# ML estimates for materials that may not exist (not first-principles results)

| Compound | Theory | Remark | Estimated Tauc gap [eV] |
|---|---|---|---|
| melt-quenched amorphous S-As-Sb (32 at.% As and 21 at.% Sb, balance S) | ML-r2SCAN with HSE06's shift | a learned potential made the glass; this method failed a lab check | 1.47 |
| amorphous Si59Al20Zn13La8 oxide | ML-r2SCAN with HSE06's shift | a learned potential made the glass; this method failed a lab check | 6.25 |
| melt-quenched amorphous hafnium aluminum tantalum oxide (Al/(Hf+Al+Ta) = 0.28, Ta/(Hf+Al+Ta) = 0.26) | ML-r2SCAN with HSE06's shift | a learned potential made the glass; this method failed a lab check | 4.98 |
| melt-quenched amorphous S-Se-Si (38 at.% Se and 5 at.% Si, balance S) | ML-r2SCAN with HSE06's shift | a learned potential made the glass; this method failed a lab check | 1.92 |
| melt-quenched amorphous aluminum strontium silicon oxide (Sr/(Al+Sr+Si) = 0.19, Si/(Al+Sr+Si) = 0.08) | ML-r2SCAN with HSE06's shift | a learned potential made the glass; this method failed a lab check | 5.56 |
| melt-quenched amorphous silicon titanium strontium lanthanum oxide (Ti/(Si+Ti+Sr+La) = 0.39, Sr/(Si+Ti+Sr+La) = 0.12, La/(Si+Ti+Sr+La) = 0.09) | ML-r2SCAN with HSE06's shift | a learned potential made the glass; this method failed a lab check | 4.46 |
| melt-quenched amorphous hafnium indium aluminum oxide (In/(Hf+In+Al) = 0.19, Al/(Hf+In+Al) = 0.16) | ML-r2SCAN with HSE06's shift | a learned potential made the glass; this method failed a lab check | 4.71 |
| amorphous Cu74Ta15Se11 oxide | ML-r2SCAN with HSE06's shift | a learned potential made the glass; this method failed a lab check | 3.76 |
| melt-quenched amorphous Te-Ge-Hf-Se (27 at.% Ge, 21 at.% Hf and 7 at.% Se, balance Te) | ML-r2SCAN with HSE06's shift | a learned potential made the glass; this method failed a lab check | 1.06 |
| amorphous Si31Al29B29La11 oxynitride with 69% N | ML-r2SCAN with HSE06's shift | a learned potential made the glass; this method failed a lab check | 4.45 |
| amorphous Al41Ti36Fe23 oxide | ML-r2SCAN with HSE06's shift | a learned potential made the glass; this method failed a lab check | 4.10 |
| amorphous Al37Se25B21Si17 oxide | ML-r2SCAN with HSE06's shift | a learned potential made the glass; this method failed a lab check | 5.12 |